cubic In₈Sb₇P (No. 216) was studied in ML-HSE06, where its atomic volume equals 34.4 Å³/atom. Within ML-r2SCAN+rVV10, orthorhombic Na₇NbAs₄ (No. 31) is found to have an atomic volume of 24.5 Å³/atom. tetragonal Rh₁₂In₃P (No. 123) was studied in ML-r²SCAN, where its atomic volume equals 14.6 Å³/atom. Within ML-r²SCAN, orthorhombic Ba₃Hf₄ (No. 63) is found to have an atomic volume of 37.3 Å³/atom.